Approximate values from a learned model

With ML-r2SCAN, we obtain for amorphous Ge57In10Se17Te16 (remark: a learned potential made the glass) a low-frequency dielectric constant of 26.8.